At the ML-r2SCAN level, PbLi4Ge2S6 in C2 (at 300 K) shows a ρc_v of 1.87 MJ/(m³ K).

According to ML-r2SCAN, Zn2Sn3Pt3O11 in P-1 (at 300 K) has a ρc_v of 2.53 MJ/(m³ K).

At the ML-r2SCAN level, perovskite RhDyO3 (at 300 K) shows a ρc_v of 2.82 MJ/(m³ K).

According to ML-r2SCAN, Bi5La3O12 in P-1 (at 300 K) has a ρc_v of 1.98 MJ/(m³ K).

At the ML-r2SCAN level, Ga5Sb3Se2S in Pmm2 (at 300 K) shows a ρc_v of 1.45 MJ/(m³ K).

According to ML-r2SCAN, Mn2Fe2Si3Hg6O19 in I-4m2 (at 300 K) has a ρc_v of 2.44 MJ/(m³ K).

According to ML-r2SCAN+rVV10, CaBa8Sb6 in R-3 (at 300 K) has a ρc_v of 0.96 MJ/(m³ K).

At the ML-r2SCAN level, MoTi11Pb12O35F in P4mm (at 300 K) shows a ρc_v of 2.47 MJ/(m³ K).

At the ML-r2SCAN+U level, Rb2Ga2As2O7 in P-3m1 (at 300 K) shows a ρc_v of 1.80 MJ/(m³ K).

According to ML-r2SCAN+rVV10, Zn8Rb7As2P7 in P-6m2 (at 300 K) has a ρc_v of 1.57 MJ/(m³ K).

According to ML-r2SCAN, TiSe3O8 in Ia-3 (at 300 K) has a ρc_v of 2.20 MJ/(m³ K).

According to ML-r2SCAN+U, NiCu2O3 in Immm (at 300 K) has a ρc_v of 3.44 MJ/(m³ K).

At the ML-r2SCAN+U level, PbTc2SnO8 in Cmmm (at 300 K) shows a ρc_v of 2.56 MJ/(m³ K).

According to ML-r2SCAN+U, VSr2O5 in C2/c (at 300 K) has a ρc_v of 2.04 MJ/(m³ K).

At the ML-r2SCAN level, C12H10Dy2O16 in Cm (at 300 K) shows a ρc_v of 2.04 MJ/(m³ K).

According to ML-r2SCAN+rVV10, Hg3Al2Mg2Te7S in Cmmm (at 300 K) has a ρc_v of 1.24 MJ/(m³ K).

According to ML-r2SCAN, Co3Cr8ZnS16 in Fd-3m (at 300 K) has a ρc_v of 2.10 MJ/(m³ K).

At the ML-r2SCAN level, SnCuScS4 in Imma (at 300 K) shows a ρc_v of 1.84 MJ/(m³ K).

At the ML-r2SCAN level, yttrium oxyorthogermanate in P31m (at 300 K) shows a ρc_v of 2.34 MJ/(m³ K).

At the ML-r2SCAN level, ScAl4HWO11 in P-1 (at 300 K) shows a ρc_v of 2.89 MJ/(m³ K).

At the ML-r2SCAN+U level, BaGe(PO4)2 in C2/m (at 300 K) shows a ρc_v of 2.07 MJ/(m³ K).

According to ML-r2SCAN+rVV10, ZrGeSeTe3 in Cmc21 (at 300 K) has a ρc_v of 1.39 MJ/(m³ K).

According to ML-r2SCAN, calcium disulphide in I4/mcm (at 300 K) has a ρc_v of 1.75 MJ/(m³ K).

At the ML-r2SCAN+U level, LaVPb2O6 in R-3 (at 300 K) shows a ρc_v of 2.30 MJ/(m³ K).

At the ML-r2SCAN level, ZrAgFrTeS2 in P21/m (at 300 K) shows a ρc_v of 1.36 MJ/(m³ K).

At the ML-r2SCAN+rVV10 level, Sn5Ag5Al5Te12S8 in Cm (at 300 K) shows a ρc_v of 1.31 MJ/(m³ K).

According to ML-r2SCAN+rVV10, In2LiSbTe2 in Cmc21 (at 300 K) has a ρc_v of 1.18 MJ/(m³ K).

According to ML-r2SCAN, PdCd2O4 in P4122 (at 300 K) has a ρc_v of 2.54 MJ/(m³ K).

At the ML-r2SCAN level, CuBiO2 in R-3m (at 300 K) shows a ρc_v of 2.06 MJ/(m³ K).

According to ML-r2SCAN+U+rVV10, Mo2Ca2SrBa3O12 in P-1 (at 300 K) has a ρc_v of 2.34 MJ/(m³ K).

At the ML-r2SCAN level, SrCa3Hf3ZrO12 in Pnma (at 300 K) shows a ρc_v of 2.55 MJ/(m³ K).

At the ML-r2SCAN+rVV10 level, Ga2MgF8 in C2/m (at 300 K) shows a ρc_v of 2.94 MJ/(m³ K).